Estimates from a network trained on simulations for materials that may not exist

We ran ML-r2SCAN meta-GGA on BaIn6Ga2 [P4/mmm] and found that its least unscreened plasma energy over polarisations is 4.57 eV.